| compound | space group | functional | remark | normalized volume derivative of the magnetic moment, (V/M)(dM/dV) |
|---|---|---|---|---|
| Y$_2$Nb$_3$Zn$_4$Fe$_2$Ru$_2$ | P4/mmm | ML-r2SCAN | - | 2.2 |
| MoBSbO | Pmc2$_1$ | ML-r2SCAN | - | 2.9 |
| CoPd$_9$Au$_2$ | P4/mmm | ML-r2SCAN | - | 0.4 |
| CsCeSe$_2$ | R$\bar{3}$m | ML-r²SCAN+rVV10 | - | 0.1 |
| RuFeRh4Al2 | P4/mmm | ML-r2SCAN | - | 0.4 |
| CaTm$_7$ZnCr$_8$Ge$_7$ | Amm2 | ML-r2SCAN | 4f moments left out | 0.7 |
| CoRhSb2 | P-3m1 | ML-r2SCAN | - | 8.2 |
| FeMnO$_4$Cl | P4/nmm | ML-r²SCAN+U+rVV10 | - | 0.1 |
| MgSr2MnS4 | Cmcm | ML-r²SCAN+rVV10 | - | 0.1 |
| YTa$_4$Mn$_5$ | P4/mmm | ML-r2SCAN | - | 1.4 |
| RuNiSi$_2$ | P4/mmm | ML-r2SCAN | - | 2.8 |
| NbVCr$_2$Hg$_3$O$_{11}$ | P$\bar{3}$m1 | ML-r²SCAN+U | - | 0.3 |
| CoPdNb$_2$O$_7$ | C2 | ML-r²SCAN+U | - | 0.1 |
| TaCrMnGe | P4mm | ML-r2SCAN | - | 2.4 |
| BaTiV$_2$O$_6$ | Cmc2$_1$ | ML-r²SCAN+U | - | 0.2 |
| CaBe3Fe2N4 | Pna21 | ML-r2SCAN | - | 0.6 |
| In2Ni3Sn8 | C2/m | ML-r²SCAN+U | - | 2.9 |
| ScGa$_2$Mn$_3$ | P4/mmm | ML-r2SCAN | - | 0.7 |
| HfTcRhIr | C2 | ML-r2SCAN | - | 6.1 |
| Ti5CuBi3 | Pmn21 | ML-r²SCAN+rVV10 | - | 4.8 |
| Mn2CeS6 | P-31m | ML-r²SCAN+U | - | 0.4 |
| AuCu$_4$ | R$\bar{3}$m | ML-r2SCAN | - | 1.2 |
| FrCr$_5$S$_8$ | C2/m | ML-r²SCAN+rVV10 | - | 0.3 |
| Ba$_2$NiGe$_3$ | Fmmm | ML-r2SCAN | - | 2.1 |